Estimates from a network trained on simulations for possibly hypothetical materials (not simulated directly).

1. ScPSe3S (space group P-1), As on S's site: ML-DD-RSH-CAM (remark: further charges may be stable) transition level above valence band (0/-1) 1.52 eV
2. MgHf4Se8 (space group C2/m): ML-r²SCAN formation energy -1.51 eV per atom